Crystal	Symmetry	Functional	Minimum reflectance of the dip [%]
CoFe2Cu	#123	ML-r²SCAN	50.9
ZrNi3Te6Au2	C2/m	ML-r2SCAN+rVV10	38.6